Learned estimates of DFT results for known or invented materials (not calculations)

Task: estimate the ML-HSE result for In3Se4 [C2/m].
Answer: electronic permittivity 9.0

Q: What does ML-HSE give for CsAl [Pm-3m]?
A: The electronic permittivity is 7.83.

Task: estimate the ML-r²SCAN result for RbBiO2 [C2/c].
Answer: electronic permittivity by r2SCAN 3.72

Task: estimate the ML-r²SCAN result for La7ErNb24O72 [P1].
Answer: electronic permittivity 5.01

Q: What does ML-r²SCAN give for CsTcO2F4 [Cm]?
A: The electronic permittivity by r2SCAN is 2.53.

Q: What does ML-r²SCAN+U and HSE06 give for RbMo(SO4)2 [P-3]?
A: The electronic permittivity is 2.59.

Task: estimate the ML-r²SCAN+U and HSE06 result for TlPdF4 [C2/c].
Answer: electronic permittivity 3.62

Q: What does ML-r²SCAN+U and r²SCAN+U+rVV10 give for Cu2GeO3 [Cc]?
A: The electronic permittivity is 5.33.

Q: What does ML-r²SCAN+rVV10 and PBEsol give for KYTe4 [P4/nbm]?
A: The electronic permittivity is 10.8.

Task: estimate the ML-r²SCAN result for RbAg4F5 [I4/mmm].
Answer: electronic permittivity by r2SCAN 3.54

Q: What does ML-HSE give for Ca5SrO6 [C2/m]?
A: The electronic permittivity is 3.35.

Task: estimate the ML-r²SCAN result for Na2BaMgI6 [P21].
Answer: electronic permittivity 3.56

Task: estimate the ML-r²SCAN+U and HSE06 result for Fe2AlO4 [P4122].
Answer: electronic permittivity 4.53

Task: estimate the ML-r²SCAN result for Mg2GaNbN4 [Pmn21].
Answer: electronic permittivity 5.29

Task: estimate the ML-HSE result for RbAg3TeSe [C2/m].
Answer: electronic permittivity 7.15

Task: estimate the ML-HSE result for LiCuMg3S4 [R3m].
Answer: electronic permittivity 4.61